{"formula": "BaPd3Si5", "sg": "P21/m", "xc": "ML-r²SCAN", "rigidity modulus [GPa]": 47.6}
{"formula": "Cl4Pr2Te", "sg": "R3m", "case": "at 300 K", "xc": "ML-r²SCAN", "κL (isotopically pure) [W/mK]": 1.12}
{"formula": "I41/amd BaCu2O2(100) on I4/mmm Li2CN2(100)", "xc": "ML-r²SCAN+rVV10 with HSE06 band edges", "valence band offset Ev(BaCu2O2) − Ev(Li2CN2) [eV]": 0.99}
{"formula": "ML MoTe2 in contact with MoSi2(110)", "xc": "ML-r²SCAN+rVV10", "Wad (unrelaxed) [J/m2]": 0.92}
{"formula": "rhodium in nickel at 900 K", "xc": "ML-r²SCAN", "Gibbs energy of GB segregation [eV]": -0.24}
{"formula": "Ba2F2Te", "sg": "I4/mmm", "xc": "ML-r²SCAN", "hole effective mass mh* [mₑ]": 0.84}
{"formula": "PbCoCd11", "sg": "C2/m", "xc": "ML-r²SCAN", "heat of formation [eV per atom]": 0.09}
{"formula": "Al2Mg3N4", "sg": "C2/c", "case": "nitrogen on the aluminum site", "xc": "ML-r²SCAN with HSE06 band edges", "remark": "further charges may be stable", "charge-state transition level (0/1-) referenced to the VBM [eV]": 2.14}
{"formula": "film of Au(001) on TiSi(210) (FeB structure)", "xc": "ML-r²SCAN+rVV10", "remark": "this method failed a lab check", "interfacial cleavage energy [J/m2]": 2.69}
{"formula": "Ti2AlN on AlN(10-10)", "xc": "ML-r²SCAN with HSE06 band edges", "remark": "this method failed a lab check", "electron Schottky barrier [eV]": 2.66}
{"formula": "amorphous N16O4Si80 (2.511 g/cm3)", "xc": "ML-r²SCAN+rVV10", "remark": "a learned potential made the glass", "Young's modulus E [GPa]": 133}
{"formula": "MnTa2", "sg": "I4/mmm", "case": "Ta/Mn site exchange, charge: 0", "xc": "ML-r²SCAN", "energy cost of swapping two nearby atoms [eV]": 1.91}
{"formula": "Ba3Pd6Pt2Ta2(11-1) surface", "sg": "P21/c", "xc": "ML-RPBE", "N adsorption energy (RPBE) [eV]": -0.83}
{"formula": "film of CuAu(101) on Li3PO4(110) (lithiophosphate structure)", "xc": "ML-r²SCAN+rVV10 with HSE06 band edges", "electron Schottky barrier [eV]": 5.02}
{"formula": "As4Cd2Ge", "sg": "Pnma", "case": "bismuth interstitial defect", "xc": "an ML model of the study of a defect (r²SCAN, against HSE06's band edges)", "remark": "further charges may be stable", "defect formation energy at mid-gap under the most favorable growth conditions [eV]": 2.55}
{"formula": "GaGeIr(11-1) surface", "sg": "C2/m", "xc": "ML-r²SCAN", "r2SCAN-calculated hydrogen adsorption energy ΔE_H [eV]": -0.36}
{"formula": "HgSr2O3", "sg": "R-3m", "case": "Sr migration by the interstitial mechanism, charge: 2, path: the easiest", "xc": "ML-r²SCAN on a learned potential's paths", "migration energy barrier [eV]": 0.56}
{"formula": "SrCu4Ni2", "sg": "I4/mcm", "xc": "ML-GGA-PBEsol", "rigidity modulus [GPa]": 47.2}
{"formula": "Cu2Si4Zr3", "sg": "C2/m", "xc": "ML-r²SCAN", "heat of formation [eV per atom]": -0.69}
{"formula": "Ta12Te8Ru9Rh5", "sg": "Cmcm", "case": "(203) surface", "xc": "ML-r²SCAN", "specific surface energy [J/m2]": 1.03}
{"formula": "CsMo2O7Rb(111) surface", "sg": "Cmce", "xc": "ML-r²SCAN", "specific surface energy [J/m2]": 0.21}
{"formula": "bilayer of NbRhTe4", "xc": "ML-r²SCAN+rVV10", "remark": "this method failed a lab check", "reversible work of separation per unit interface area [J/m2]": 0.367}
{"formula": "CLaNRh", "sg": "P4/nmm", "xc": "ML-r²SCAN", "estimated VBM–CBM gap [eV]": 0.00}
{"formula": "Co4IrRh", "sg": "P4/mmm", "xc": "ML-r²SCAN", "plasma frequency [eV]": 6.25}
{"formula": "SrAc4B3Pt4Rh6", "sg": "C2/m", "case": "(001) surface", "xc": "ML-r²SCAN", "E_ads of H2O (r2SCAN) [eV]": -0.91}
{"formula": "C4H8N2O4", "sg": "Pbca", "case": "(010) surface", "xc": "ML-r²SCAN+rVV10", "ionization energy [eV]": 6.39}
{"formula": "MgMoO6Sb", "sg": "C2/c", "case": "at 300 K", "xc": "ML-r²SCAN+U", "κL (isotopically pure) [W/mK]": 5.3}
{"formula": "B2BaO6Zn2", "sg": "P-1", "xc": "ML-HSE", "high-frequency relative permittivity": 2.83}
{"formula": "amorphous Hf0.97La0.03O1.985", "xc": "ML-r²SCAN with HSE06's shift", "remark": "a learned potential made the glass; this method failed a lab check", "estimated Tauc-plot optical bandgap [eV]": 5.47}
{"formula": "film of Mo(110) on TiSi(210) (FeB structure)", "xc": "ML-r²SCAN+rVV10", "remark": "this method failed a lab check", "interfacial cleavage energy [J/m2]": 4.18}
{"formula": "Be3Cd3Mg3S11Sr2", "sg": "C2/c", "xc": "ML-HSE", "high-frequency relative permittivity": 4.85}
{"formula": "LaNiV2", "sg": "Cmcm", "xc": "ML-GGA-PBEsol", "ρ(300 K) [μΩ·cm]": 96}